# Values estimated by a neural network for known or invented materials (not first-principles results)

We ran ML-DFT-r2SCAN on the (100) surface plane of Ag9Al5CuZr (P4/nmm, #129) and found that its surface energy γ is 1.16 J/m².
When the (013) surface plane of CuLaSi (Immm, #71) is calculated with ML-DFT-r2SCAN, the surface energy γ is 1.13 J/m².
When the (110) surface plane of Mn4W (Immm, #71) is calculated with ML-DFT-r2SCAN, the surface energy γ is 2.11 J/m².
When the (110) surface of LiAs (P4/mmm) is calculated with ML-DFT-r2SCAN, the surface energy γ is 0.39 J/m².
We ran ML-DFT-r2SCAN on the (210) surface plane of V6WY (Pm-3, #200) and found that its surface energy γ is 2.14 J/m².
We ran ML-DFT-r2SCAN on the (221) surface plane of Cu3Zn5 (Cmmm, #65) and found that its surface energy γ is 1.15 J/m².
When the (101) surface plane of InLiTe2 (I-42d, #122) is calculated with ML-DFT-r2SCAN, the surface energy γ is 0.36 J/m².
When the (301) surface plane of Ge2O6Ta (P4_2/mnm, #136) is calculated with ML-DFT-r2SCAN, the surface energy γ is 0.46 J/m².
When the (331) surface of Sr2MgWO6 (Fm-3m) is calculated with ML-r²SCAN+rVV10, the surface energy γ is 1.54 J/m².
We ran ML-DFT-r2SCAN on the (13-3) surface plane of AlCs3Ge2O7 (C2/c, #15) and found that its surface energy γ is 0.41 J/m².
When the (11-1) surface plane of AsGeNZn (Cc, #9) is calculated with ML-r²SCAN+rVV10, the surface energy γ is 1.17 J/m².
When the (201) surface plane of F6Tl2Zr (P4_2/mnm, #136) is calculated with ML-r²SCAN+rVV10, the surface energy γ is 0.29 J/m².
We ran ML-r²SCAN+rVV10 on the (103) surface of AgIn2PS2 (I-4m2) and found that its surface energy γ is 0.71 J/m².
We ran ML-DFT-r2SCAN on the (111) surface plane of MgCu2-type Pt2Y and found that its surface energy γ is 1.64 J/m².
We ran ML-DFT-r2SCAN on the (111) surface plane of AlC4Ti6 (Pmma, #51) and found that its surface energy γ is 2.36 J/m².
We ran ML-r²SCAN+rVV10 on the (101) surface plane of GeHf4Te9 (C2, #5) and found that its surface energy γ is 0.35 J/m².
We ran ML-DFT-r2SCAN on the (001) surface of PtSn2Ga2 (I4/mmm) and found that its surface energy γ is 0.54 J/m².
When the (10-1) surface of Fr2K3RbSi3Se9 (P1) is calculated with ML-r²SCAN+rVV10, the surface energy γ is 0.25 J/m².
When the (30-2) surface plane of AlCdGaGeP4 (P2_1, #4) is calculated with ML-DFT-r2SCAN, the surface energy γ is 0.79 J/m².
When the (11-21) surface plane of Mg2O4Si (P-3m1, #164) is calculated with ML-DFT-r2SCAN, the surface energy γ is 1.65 J/m².
We ran ML-DFT-r2SCAN on the (31-1) surface of Er3Co2Ga4 (C2/m) and found that its surface energy γ is 1.34 J/m².
When the (110) surface of HfAu3 (Pm-3m) is calculated with ML-DFT-r2SCAN, the surface energy γ is 1.29 J/m².
When the (001) surface plane of Cu3Fe4O24P6 (P-1, #2) is calculated with ML-r²SCAN+U, the surface energy γ is 0.65 J/m².
When the (110) surface of Ti4MnCu3Cd2 (P4mm) is calculated with ML-DFT-r2SCAN, the surface energy γ is 1.63 J/m².
When the (100) surface of InSnNbO6 (P42nm) is calculated with ML-DFT-r2SCAN, the surface energy γ is 1.23 J/m².
When the (100) surface plane of C3Mo5W (C2/m, #12) is calculated with ML-DFT-r2SCAN, the surface energy γ is 2.52 J/m².
We ran ML-DFT-r2SCAN on the (21-30) surface plane of NiZn (P6_3/mmc, #194) and found that its surface energy γ is 1.68 J/m².
When the (11-3) surface plane of Mo4S11 (P2_1/c, #14) is calculated with ML-DFT-r2SCAN, the surface energy γ is 0.19 J/m².
When the (0001) surface plane of BaO6Rh2 (P-31m, #162) is calculated with ML-DFT-r2SCAN, the surface energy γ is 0.76 J/m².
We ran ML-DFT-r2SCAN on the (110) surface plane of MoSc (P2_13, #198) and found that its surface energy γ is 1.74 J/m².
When the (13-3) surface of GaSc2P3 (Cc) is calculated with ML-DFT-r2SCAN, the surface energy γ is 0.87 J/m².
We ran ML-DFT-r2SCAN on the (001) surface plane of AuLaPtSn2 (P2_1/m, #11) and found that its surface energy γ is 1.03 J/m².